{"formula": "glassy HfTaSiOx (Hf:Ta:Si = 74:16:10)", "xc": "ML-r2SCAN+rVV10", "remark": "a learned potential made the glass", "Young's modulus [GPa]": 131}
{"formula": "PaK2S3", "sg": "C2/m", "xc": "ML-r2SCAN+rVV10", "estimated band gap [eV]": 0.9}